formula  symmetry  theory  remark  result
Hf$_{77}$Ni$_{12}$Zr$_{11}$ amorphous alloy  -  ML-r2SCAN meta-GGA  a learned potential made the glass; the modulus is about 15% above a fully relaxed glass's  Young's modulus 84 GPa
IrS  P4$_2$/mmc, no. 131  ML-r2SCAN+rVV10  -  energy of formation -0.12 eV per atom